Surrogate-model predictions

## beta-N4Si3 (P63/m, No. 176), complex formed by Si-site C and Si-site C
surrogate HSE results
binding energy (positive if they attract) (between neutral defects): 0.48 eV

## zircon-type HfO4Si, complex formed by Si-site As and Hf-site Zr
ML-estimated HSE results
binding energy (positive if they attract) (As_Si(-1) + Zr_Hf(-1) → As_Si–Zr_Hf(-2)): 0.06 eV

## sinoite (N2OSi2), complex formed by Si-site Mo and a Si monovacancy
surrogate HSE results
binding energy (positive if they attract) (Mo_Si(0) + v_Si(0) → Mo_Si–v_Si(0)): 2.52 eV

## Si-I, complex formed by a monovacancy and Mn in an interstitial position
ML-predicted HSE results
binding energy (positive if they attract) (v_Si(0) + Mn_i(+1) → v_Si–Mn_i(+1)): 2.51 eV